Machine-learning estimates, not calculations

{"formula": "orthorhombic Ca₂Ge(011)/tetragonal CsAuCl₃(112) junction", "xc": "ML-r²SCAN+rVV10", "ideal work of separation (W_sep) [J m-2]": 1.6}
{"formula": "orthorhombic K₂PtS₂(011)/cubic YN(100) junction", "xc": "ML-r²SCAN+rVV10", "ideal work of separation (W_sep) [J m-2]": 0.6}
{"formula": "TiSi₂(010) [Fddd]/rhombohedral Bi₂Te₂Se(0001) junction", "xc": "ML-r²SCAN+rVV10", "remark": "this method failed a lab check: work of separation", "ideal work of separation (W_sep) [J m-2]": 0.7}
{"formula": "orthorhombic PbZrO₃(001)/tetragonal MgGeAs₂(001) junction", "xc": "ML-r²SCAN+rVV10", "ideal work of separation (W_sep) [J m-2]": 1}
{"formula": "cubic Ir(111)/cubic Ta₃Al₂C(110) junction", "xc": "ML-r²SCAN+rVV10", "ideal work of separation (W_sep) [J m-2]": 5.5}
{"formula": "cubic Cr(100)/tetragonal NbRu(111) junction", "xc": "ML-r²SCAN+rVV10", "ideal work of separation (W_sep) [J m-2]": 4}
{"formula": "cubic YMg(100)/tetragonal SrNb₄O₆(001) junction", "xc": "ML-r²SCAN+rVV10", "ideal work of separation (W_sep) [J m-2]": 2.1}
{"formula": "hexagonal Sc₅Ge₃(0001)/trigonal BaMg₂P₂(0001) junction", "xc": "ML-r²SCAN+rVV10", "remark": "this method failed a lab check: work of separation", "ideal work of separation (W_sep) [J m-2]": 1.9}
{"formula": "cubic SrMg(111)/cubic Cu(111) junction", "xc": "ML-r²SCAN+rVV10", "ideal work of separation (W_sep) [J m-2]": 2.1}
{"formula": "rhombohedral CaCN₂(011̄2)/orthorhombic Ca₃GeO(121) junction", "xc": "ML-r²SCAN+rVV10", "ideal work of separation (W_sep) [J m-2]": 0.9}
{"formula": "Fm-3m Rb2TeCl6(100) on Ibam Ba2ZnBi2(010)", "xc": "ML-r²SCAN+rVV10", "ideal work of separation (W_sep) [J m-2]": 0.3}
{"formula": "tetragonal V₅Si₃(100)/cubic BAs(100) junction", "xc": "ML-r²SCAN+rVV10", "remark": "this method failed a lab check: work of separation", "ideal work of separation (W_sep) [J m-2]": 3.7}
{"formula": "P-6m2 WN(10-12) on P6/mmm BaAg5(0001)", "xc": "ML-r²SCAN+rVV10", "ideal work of separation (W_sep) [J m-2]": 2.5}
{"formula": "tetragonal K₂HgO₂(001)/orthorhombic Ca₂GeO₄(010) junction", "xc": "ML-r²SCAN+rVV10", "ideal work of separation (W_sep) [J m-2]": 0.8}
{"formula": "trigonal Co₂AlSi₂(011̄1)/cubic Pd₃Sn(110) junction", "xc": "ML-r²SCAN+rVV10", "ideal work of separation (W_sep) [J m-2]": 3.2}
{"formula": "cubic ZnAl₂O₄(111)/tetragonal Cu₂CdSnS₄(103) junction", "xc": "ML-r²SCAN+rVV10", "ideal work of separation (W_sep) [J m-2]": 1.9}